| compound | space group | case | method | remark | result |
|---|---|---|---|---|---|
| Li₆TaVSe₂S₆ | C2 | - | ML-r2SCAN+rVV10 and r2SCAN | - | largest longitudinal piezoelectric modulus d 5.9 pC/N |
| Sc₂In₂SnTe₄ | P1 | 300 K | ML-r2SCAN+rVV10 | - | anharmonic phonon line width in % of frequency (heat-capacity-weighted average) 3.77 |
| Ba₂In₃Ge₂ | C2/m | - | ML-r2SCAN | - | cohesion energy 3.17 eV atom⁻¹ |
| Y₈Mn₃SbTe₄ | R-3m | - | ML-r2SCAN+rVV10 | - | optical dielectric constant (imaginary part, 633 nm) 9.0 |
| Tm₂TiO₅ | Cmcm | - | ML-r2SCAN | 4f levels left out | predicted minimum direct energy gap 3.71 eV |
| Ca2TiSi2O8 | P4bm | - | ML-r2SCAN | - | predicted direct-gap volume deformation potential aV -1.86 eV |
| LaIrGe₂ | Cmcm | - | ML-r2SCAN | - | minimum unscreened plasma frequency 2.42 eV |
| Co₃Ag | Pmmm | - | ML-r2SCAN | - | C33 248 GPa |